Machine-learning estimates, not calculations

Q: What does surrogate HSE06 give for the silicon-sulfur pair (Si_O–S_O) in baddeleyite (zirconium oxide)?
A: The Eb (energy cost of separating the pair) for S_O× + Si_O•••••• ⇌ (S_O–Si_O)•••••• is 1.27 eV.

Q: What does ML-HSE06 give for the tin-cadmium pair (Sn_Ga–Cd_Ga) in cubic gallium(III) antimonide?
A: The Eb (energy cost of separating the pair) for Fermi level at the valence band maximum is 0.2 eV.

Q: What does ML-HSE06 give for a vacancy of Hf next to a vacancy of Zr in HfZrO4 (Pc) (an ordered alloy) (remark: shallow levels aren't counted)?
A: The transition level (6−/8−) above Ev is 2.55 eV.

Task: estimate the estimated HSE06 result for the lithium-niobium pair (Liᵢ–Nb_Ti) in rutile titania (remark: shallow levels aren't counted).
Answer: double donor level (2+/+) above Ev 3.16 eV

Task: estimate the ML-HSE06 result for the hydrogen-hydrogen pair (Hᵢ–Hᵢ) in ZB gallium(III) arsenide.
Answer: Eb (energy cost of separating the pair) for Fermi level at the conduction band minimum 1.01 eV

Task: estimate the ML-estimated HSE06 result for the zirconium-iron pair (Zr_Hf–Fe_Hf) in ferroelectric orthorhombic hafnium dioxide.
Answer: Eb (energy cost of separating the pair) for Fe_Hf′ + Zr_Hf× ⇌ (Fe_Hf–Zr_Hf)′ 0.02 eV

Q: What does estimated r²SCAN give for Bᵢ diffusion in bixbyite scandium(III) oxide (q = -1)?
A: The migration barrier is 1.88 eV.

Task: estimate the ML-HSE06 result for the titanium-oxygen pair (Ti_In–O_P) in ZB indium(III) phosphide (remark: shallow levels aren't counted).
Answer: donor level (+/0) above Ev 0.95 eV